Surrogate-model predictions

Crystal, Method, Remark, Result
I4/mmm Ba2ZrO4(001) on P4mm PbTiO3(210), estimated r2SCAN+rVV10, -, work per unit area to separate the interface into two free surfaces 1.52 J/m²
cubic CeO2(110) with a cubic Nb(100) overlayer, estimated r2SCAN+rVV10, this method failed a lab check: work of separation, work per unit area to separate the interface into two free surfaces 2.76 J/m²
Au(001) on RuO2(110) (rutile structure), estimated r2SCAN+rVV10, "this method has passed no lab check, and failed one on pairs that react", reversible work per unit area to separate the interface into two free surfaces 1.35 J/m²
P21/c NdS2(100) on Fd-3m Si(110), estimated r2SCAN+rVV10, -, work per unit area to separate the interface into two free surfaces 1.2 J/m²
tetragonal AlGaAs2(100) [zincblende (110)] with a cubic ScPt(110) overlayer, estimated r2SCAN+rVV10, this method failed a lab check: work of separation, work per unit area to separate the interface into two free surfaces 1.95 J/m²
Pnma Cr3C2(100) on Pm-3m TaIr3(100), estimated r2SCAN+rVV10, -, work per unit area to separate the interface into two free surfaces 5.86 J/m²
cubic Rh(111) with a tetragonal MoO2(100) overlayer, estimated r2SCAN+rVV10, -, work per unit area to separate the interface into two free surfaces 1.89 J/m²
cubic Cs2SnCl6(111) with a rhombohedral PdCoO2(01-15) overlayer, estimated r2SCAN+rVV10, this method failed a lab check: work of separation, work per unit area to separate the interface into two free surfaces 0.71 J/m²
cubic Na(110) with a tetragonal In(110) overlayer, estimated r2SCAN+rVV10, -, work per unit area to separate the interface into two free surfaces 0.97 J/m²
TaN-terminated tungsten carbide-structured TaN(10−11)–Ti(0001) interface, estimated r2SCAN+rVV10, "this method has passed no lab check, and failed one on pairs that react", reversible work per unit area to separate the interface into two free surfaces 4.89 J/m²
orthorhombic SrHfO3(010) with a cubic RbI(100) overlayer, estimated r2SCAN+rVV10, -, work per unit area to separate the interface into two free surfaces 0.47 J/m²
Mo-terminated MoB2(0001)–Pb(111) interface, estimated r2SCAN+rVV10, "this method has passed no lab check, and failed one on pairs that react", reversible work per unit area to separate the interface into two free surfaces 2.52 J/m²
C2/m NbAs2(20-1) on P-1 HfZrO4(101) [baddeleyite (-101)], estimated r2SCAN+rVV10, this method failed a lab check: work of separation, work per unit area to separate the interface into two free surfaces 1.28 J/m²
cubic Li2AgSb(110) with a tetragonal Rb2CaH4(001) overlayer, estimated r2SCAN+rVV10, -, work per unit area to separate the interface into two free surfaces 0.52 J/m²
orthorhombic ScAlN2(010) [wurtzite (10-10)] with a cubic Co2FeAl(110) overlayer, estimated r2SCAN+rVV10, this method failed a lab check: work of separation, work per unit area to separate the interface into two free surfaces 1.8 J/m²
cubic FeNi3(111) with a cubic PaN(100) overlayer, estimated r2SCAN+rVV10, -, work per unit area to separate the interface into two free surfaces 3.74 J/m²
Im-3m Li(100) on Fm-3m BaO(100), estimated r2SCAN+rVV10, this method failed a lab check: work of separation, work per unit area to separate the interface into two free surfaces 0.86 J/m²
hexagonal TaB2(10-11) with a tetragonal TaO2(110) overlayer, estimated r2SCAN+rVV10, -, work per unit area to separate the interface into two free surfaces 1.54 J/m²
Cmcm Zr3AlN(001) on P-1 In4Sn3O12(100), estimated r2SCAN+rVV10, this method failed a lab check: work of separation, work per unit area to separate the interface into two free surfaces 3.51 J/m²
trigonal CaMg2N2(0001) with a W(100) [Im-3m] overlayer, estimated r2SCAN+rVV10, this method failed a lab check: work of separation, work per unit area to separate the interface into two free surfaces 2.28 J/m²
tetragonal MgSiAs2(001) with a monoclinic Ga2O3(100) overlayer, estimated r2SCAN+rVV10, -, work per unit area to separate the interface into two free surfaces 0.53 J/m²
tetragonal Hf5Te4(110) with a trigonal TiTe2(0001) overlayer, estimated r2SCAN+rVV10, -, work per unit area to separate the interface into two free surfaces 0.67 J/m²
monoclinic SrBi2O4(100) with a hexagonal Ta2GaC(0001) overlayer, estimated r2SCAN+rVV10, this method failed a lab check: work of separation, work per unit area to separate the interface into two free surfaces 1.36 J/m²
I4/mmm WSi2(101) on Pnma Sr2Ge(010), estimated r2SCAN+rVV10, this method failed a lab check: work of separation, work per unit area to separate the interface into two free surfaces 2.02 J/m²